Predictions of a model fitted to DFT for real and hypothetical materials:

δ-chromium, (1 0 0) facet / an ML model of the study of adsorption in HSE06 (starting from r2SCAN's structures) / hybrid-DFT (HSE06) adsorption energy for *H -1.10 eV
La solute in hcp Co at 600 K / ML-r²SCAN / ΔG_seg at grain boundaries -1.81 eV
Sc11Pt4Ga9 (Cmmm) / ML-r²SCAN / predicted energy gap 0.00 eV
melt-quenched amorphous Ga0.22Si0.33Te0.26Se0.19 / ML-r2SCAN+rVV10 (remark: a learned potential made the glass) / elastic modulus 41.0 GPa